Estimated by a model fitted to DFT

| compound | space group | case | functional | kinetic barrier to long-range diffusion [eV] |
|---|---|---|---|---|
| Al2O3 | R-3c | Cl migration by the interstitial mechanism, corundum, charge +3 | ML-r2SCAN | 2.71 |